Surrogate-model predictions

{"compound": "film of cubic Fe(111) on tetragonal ScVO₄(101)", "method": "ML-r2SCAN+rVV10", "remark": "this method failed a lab check: work of separation", "work of separation (WoS) [J/m2]": 1.44}
{"compound": "film of CsCl-type YbIn(100) on rhombohedral CaCN₂(011̄2)", "method": "ML-r2SCAN+rVV10", "remark": "this method failed a lab check: work of separation", "work of separation (WoS) [J/m2]": 0.87}
{"compound": "Fd-3m NdMg2(111) on P-3m1 SrMg2Sb2(0001)", "method": "ML-r2SCAN+rVV10", "remark": "this method failed a lab check: work of separation", "work of separation (WoS) [J/m2]": 1.23}
{"compound": "P-62m TaN(10-10) on R-3 Mo3Te4(01-12)", "method": "ML-r2SCAN+rVV10", "work of separation (WoS) [J/m2]": 1.52}